Output of a DFT surrogate (not simulated directly)

Formula & Space group & Theory & Elastic shear modulus [GPa] \\
\hline
ThFeAl4 & Cmcm & ML-DFT (r2SCAN) & 62 \\
ScU2C3 & P63/mmc & ML-DFT (PBEsol) & 88 \\
AsPO$_4$ & R3 & ML-r²SCAN+rVV10 & 22 \\
Zn$_2$Co$_3$AlS$_8$ & P$\bar{4}$3m & ML-r²SCAN+rVV10 & 59 \\
C$_4$H$_2$KBr$_3$O$_4$ & P2$_1$/c & ML-r²SCAN+rVV10 & 9 \\
GeAs$_3$P$_8$ & Pa$\bar{3}$ & ML-DFT (r2SCAN) & 30 \\
Li2CdSnS4 & Pc & ML-r²SCAN+rVV10 & 16 \\
Ni$_9$CuAl$_2$ & P4/mmm & ML-DFT (r2SCAN) & 94 \\